Learned estimates of DFT results for known or invented materials (not simulated directly).

ML-r2SCAN predicts that tetragonal Mn<sub>3</sub>Pd<sub>4</sub>Ni intermetallic in I4/mmm has a g(E<sub>F</sub>) of 0.436 per eV per atom. ML-r2SCAN gives TmAgGe in P63mc a g(E<sub>F</sub>) of 0.098 per eV per atom. ML-r2SCAN gives monoclinic Pd<sub>4</sub>Au<sub>3</sub>Ga<sub>2</sub> intermetallic in C2/m a g(E<sub>F</sub>) of 0.308 per eV per atom. ML-r2SCAN predicts that LaRh2Sb2 in P4/nmm has a g(E<sub>F</sub>) of 0.564 per eV per atom. ML-r2SCAN gives Sr2CaPt in Cmcm a g(E<sub>F</sub>) of 0.466 per eV per atom. ML-r2SCAN+rVV10 predicts that monoclinic AsTe<sub>2</sub> in C2/m has a g(E<sub>F</sub>) of 0.357 per eV per atom. ML-r2SCAN gives tetragonal AgInSb<sub>2</sub>ScTi<sub>3</sub> in I-4 a g(E<sub>F</sub>) of 0.403 per eV per atom. ML-r2SCAN gives tetragonal Rh<sub>2</sub>NiAl<sub>4</sub> intermetallic in I4/mmm a g(E<sub>F</sub>) of 0.442 per eV per atom. ML-r2SCAN predicts that monoclinic Sr<sub>2</sub>Pd intermetallic in C2/m has a g(E<sub>F</sub>) of 0.480 per eV per atom. ML-r2SCAN predicts that YMg4AgIrPd4 in Imm2 has a g(E<sub>F</sub>) of 0.336 per eV per atom. ML-r2SCAN predicts that rhombohedral As<sub>3</sub>NO<sub>4</sub>Sc<sub>8</sub> in R-3m has a g(E<sub>F</sub>) of 0.389 per eV per atom. ML-r2SCAN gives CaZnGa2 in Cmcm a g(E<sub>F</sub>) of 0.317 per eV per atom. ML-r2SCAN predicts that orthorhombic AlSn<sub>3</sub> intermetallic in Cmcm has a g(E<sub>F</sub>) of 0.388 per eV per atom. ML-r2SCAN predicts that rhombohedral Mg<sub>4</sub>Au<sub>2</sub>Al intermetallic in R-3m has a g(E<sub>F</sub>) of 0.319 per eV per atom. ML-r2SCAN predicts that orthorhombic La<sub>2</sub>Rh<sub>2</sub>Ag intermetallic in Cmce has a g(E<sub>F</sub>) of 0.592 per eV per atom. ML-r2SCAN gives orthorhombic Ca<sub>2</sub>GeNi<sub>4</sub>P in Immm a g(E<sub>F</sub>) of 0.553 per eV per atom. ML-r2SCAN gives orthorhombic TiNi<sub>3</sub>Ga<sub>2</sub> intermetallic in Cmmm a g(E<sub>F</sub>) of 0.496 per eV per atom. ML-r2SCAN gives Y4Zr8Nb9 in P42/mcm a g(E<sub>F</sub>) of 1.26 per eV per atom. ML-r2SCAN gives tetragonal Ba<sub>2</sub>Rh<sub>4</sub>AlSn<sub>3</sub> intermetallic in P-4m2 a g(E<sub>F</sub>) of 0.550 per eV per atom. ML-r2SCAN predicts that Ti5TaIn2 in P-4m2 has a g(E<sub>F</sub>) of 0.90 per eV per atom. ML-r2SCAN gives monoclinic CuAgZn<sub>3</sub> intermetallic in P2<sub>1</sub>/m a g(E<sub>F</sub>) of 0.221 per eV per atom. ML-r2SCAN gives triclinic LaZr<sub>3</sub>Ru intermetallic in P-1 a g(E<sub>F</sub>) of 0.89 per eV per atom. ML-r2SCAN gives cubic Bi<sub>6</sub>GeZr in Pm-3m a g(E<sub>F</sub>) of 0.612 per eV per atom. ML-r2SCAN gives Ca2Pt2Si3 in Cmcm a g(E<sub>F</sub>) of 0.260 per eV per atom.